Crystal; Space group; Functional; Remark; Result
O₅Sr₃Zn₂; No. 5; ML-PBE0; -; estimated band gap 4.24 eV
WSi₂(101) (molybdenum disilicide type)–La(001) interface; -; ML-r²SCAN+rVV10; this method failed a lab check; work of separation 3.08 J/m²
BiPtTe; P3m1; ML-r2SCAN; -; mean linear thermal expansion at 300 K 13.2 ppm/K
Al₅PtY; No. 123; ML-r2SCAN; -; plasma frequency 5.19 eV
CsO₈S₂Sb; No. 19; ML-HSE06; -; electronic permittivity 2.69
As₂Ge₅Si₇; No. 156; ML-HSE06; -; electronic permittivity 10.7
BaO-terminated BaTiO₃(001) (cubic perovskite type)–Sb(0001) interface; -; ML-r²SCAN+rVV10 with HSE06 band edges; -; electron barrier 2.47 eV
cubic Cs₂TeCl₆(100)/monoclinic Ba₂TiO₄(001); -; ML-r²SCAN+rVV10; this method failed a lab check; work of separation 0.34 J/m²
AsCaClMg; No. 166; ML-r²SCAN+rVV10; -; hole mass 1.23 m_e
orthorhombic Al₂TiO₅(010)/cubic LuMg(111); -; ML-r²SCAN+rVV10; this method failed a lab check; work of separation 2.42 J/m²
bilayer BaNb2F12; -; ML-r²SCAN+rVV10; this method failed a lab check; work of separation 0.293 J/m²
FeRhSi₂Y; No. 166; ML-r2SCAN; -; phonon-limited resistivity at 300 K 21.5 μΩ cm
Ge₃Mg₈S₁₂Sn(011̄) slab; No. 1; ML-r2SCAN; -; surface energy 0.45 J/m2
Cr₃Fe₂O₁₂; No. 148; ML-r2SCAN; -; mean linear thermal expansion at 300 K 12.6 ppm/K
tetragonal AgGaS₂(101) contacted by D0a Cu₃Al(001); -; ML-r²SCAN+rVV10 with HSE06 band edges; this method failed a lab check; electron barrier 0.86 eV
SeSr(110) slab; No. 216; ML-r²SCAN+rVV10; -; ionization energy 4.97 eV